Estimated by a model fitted to DFT

Crystal & Functional & Remark & Work of separation [J/m²] \\
\hline
film of V2C(010) on Tm(10-11) & estimated r2SCAN+rVV10 & - & 3.89 \\
Pm-3m NdHg(111) on P3121 IrGe4(0001) & estimated r2SCAN+rVV10 & - & 2.51 \\
film of monoclinic Ga2O3(100) on Ba3P4(110) & estimated r2SCAN+rVV10 & - & 0.82 \\
film of NbRu(110) on Pa(110) & estimated r2SCAN+rVV10 & - & 4.32 \\
V(110) coating on PdSi(111) & estimated r2SCAN+rVV10 & this method has passed no lab check, and failed one on pairs that react & 4.11 \\
film of Mo2B(101) on Sc3InN(100) & estimated r2SCAN+rVV10 & - & 3.53 \\
film of NiMnSb(100) on CdSnP2(100) & estimated r2SCAN+rVV10 & this method failed a lab check: work of separation & 2.25 \\
film of BaBiO3(10-1) on B6As(10-11) & estimated r2SCAN+rVV10 & - & 3.38 \\
film of NbAu2(10-10) on NaCl(100) & estimated r2SCAN+rVV10 & this method failed a lab check: work of separation & 0.69 \\
film of YIr2(100) on La4Ti3O12(10-14) & estimated r2SCAN+rVV10 & this method failed a lab check: work of separation & 1.75 \\
film of CuS(0001) on NiSi2(111) & estimated r2SCAN+rVV10 & - & 2.01 \\
film of NbSe2(0001) on Ti5Si3(0001) & estimated r2SCAN+rVV10 & - & 2.12 \\
Pm-3m ScPt(111) on F-43m GaAs(110) & estimated r2SCAN+rVV10 & this method failed a lab check: work of separation & 1.82 \\
film of Na(100) on SrS(100) & estimated r2SCAN+rVV10 & this method failed a lab check: work of separation & 0.45 \\
film of Fe3Si(111) on WN(0001) & estimated r2SCAN+rVV10 & - & 5.4 \\
film of hexagonal MoS2(0001) on K2Te(111) & estimated r2SCAN+rVV10 & - & 0.26 \\
film of Mg(0001) on CaTiO3(010) & estimated r2SCAN+rVV10 & this method failed a lab check: work of separation & 1.18 \\
film of β-W(110) on LaPd3(110) & estimated r2SCAN+rVV10 & - & 4.16 \\
film of MgPd(110) on bcc W(111) & estimated r2SCAN+rVV10 & - & 3.15 \\
film of Ag2F(10-10) on SrGa4(101) & estimated r2SCAN+rVV10 & - & 2.46 \\
Cu3Au(111) coating on AlF3(01−12) & estimated r2SCAN+rVV10 & this method failed a lab check: a work of adhesion's change between two substrates & 0.38 \\
I-42d CuInS2(110) on Cmme Pb2OClF(010) & estimated r2SCAN+rVV10 & - & 0.49 \\
film of CsH(100) on RbCl(100) & estimated r2SCAN+rVV10 & - & 0.32 \\
film of NbSi2(10-10) on Sm(0001) & estimated r2SCAN+rVV10 & - & 3.09 \\